formula, method, remark, electron Schottky barrier [eV]
P63/mmc Ti(0001) on Pnma Sr3SiO(010), ML-r2SCAN+rVV10 with HSE06 band edges, this method failed a lab check, 0.66
orthorhombic hafnium disilicide (021)/α-Ge3N4 (10-10) interface, ML-r2SCAN+rVV10 with HSE06 band edges, this method failed a lab check, 1.53
"tetragonal molybdenum disilicide (101)/cubic zinc sulfide (111)A interface, fit 2", ML-r2SCAN+rVV10 with HSE06 band edges, this method failed a lab check, 1.53
P63/mmc Cd(0001) on Pnma Sr2Sn(001), ML-r2SCAN+rVV10 with HSE06 band edges, this method failed a lab check, 0.43
trigonal zirconium ditelluride (0001)/orthorhombic antiperovskite Sr3SiO (100) interface, ML-r2SCAN+rVV10 with HSE06 band edges, this method failed a lab check, 0.79
orthorhombic YGe (001)/trigonal strontium metaantimonate (10-11) interface, ML-r2SCAN+rVV10 with HSE06 band edges, this method failed a lab check, 0.24
I4/mmm ZrH2(101) on 4H SiC(10-10), ML-r2SCAN+rVV10 with HSE06 band edges, this method failed a lab check, 1.55
rutile ruthenium dioxide (100)/orthorhombic calcium titanate (100) interface, ML-r2SCAN+rVV10 with HSE06 band edges, this method failed a lab check, 1.16
tetragonal Zr3Ge (110)/cubic ruthenium monosilicide (110) interface, ML-r2SCAN+rVV10 with HSE06 band edges, this method failed a lab check, 0.39
cubic trimolybdenum silicide (100)/double perovskite tricalcium tungstate (010) interface, ML-r2SCAN+rVV10 with HSE06 band edges, this method failed a lab check, 0.53
I4/mcm TiSb2(101) on Fm-3m Na2Te(110), ML-r2SCAN+rVV10 with HSE06 band edges, this method failed a lab check, 0.89
CrB-type tantalum monoboride (001)/rhombohedral sodium bismuthate (0001) interface, ML-r2SCAN+rVV10 with HSE06 band edges, this method failed a lab check, -0.77